Ag2CaSiSe2S2 (C2), (001) surface, from the bulk band edges | ML-hybrid DFT (HSE06) | ionisation energy: 5.25 eV
Cd₃ZnP₈ (cadmium zinc phosphide) (P2₁, monoclinic), pair of Cd_Zn and Zn_Cd antisite defects, charge: 0 | ML-r²SCAN+rVV10 | swap energy ΔE_swap for two nearby atoms: 0.06 eV
Li₂Al₄O₇ (lithium aluminum oxide) (P-1, triclinic) | ML-DFT-PBEsol | ε_∞: 3.09
ZrNiPtSc intermetallic (I-4m2, tetragonal) | ML-DFT (r2SCAN) | compression modulus: 145 GPa
SiGe₃N₄ (R-3, rhombohedral) | ML-DD-r²SCANH with spin-orbit coupling | estimated band gap E_g: 3.33 eV
BaNi₃Se₄ (barium nickel selenide) (P2₁/c, monoclinic), pair of Ni_Se and Se_Ni antisite defects, charge: 0 | ML-r²SCAN+rVV10 | swap energy ΔE_swap for two nearby atoms: 3.20 eV
ScN (scandium nitride) (Fm-3m, cubic), S on the N site, growth conditions giving the lowest defect formation energy | ML-r²SCAN with HSE06 band edges (remark: further charges may be stable) | formation energy with the Fermi level at midgap: 0.55 eV
Er₂GeO₅ (P-31c, trigonal) | ML-DFT (r2SCAN) | static dielectric constant κ: 12.7